Approximate values from a learned model for known or invented materials.

V5O3H7 (C2) was studied in ML-r2SCAN+U shifted to the HSE06 gap, where its long-wavelength birefringence equals 0.5.
Ti5Ru4Pd (P4/mmm) was studied in ML-r2SCAN meta-GGA, where its second-order elastic constant C11 equals 371 GPa.
Within ML-r2SCAN meta-GGA, YAlSi3 (Cmmm) is found to have a root-mean-square Fermi velocity of 6.4 ×10⁵ m/s.
Within ML-r2SCAN meta-GGA, TbTh4Si2B6Pt12 (P23) is found to have a DOS at the Fermi level of 0.40 per eV per atom.